Surrogate-model predictions

wurtzite beryllium monoxide, W-on-Be substitution next to a Si-on-Be substitution (WBe–SiBe) by ML-estimated HSE06 => pair binding energy for (Si_{Be}-W_{Be}) (q = +4) formed from Si_{Be} (q = +2) + W_{Be} (q = +2) (> 0 is attractive) -2.54 eV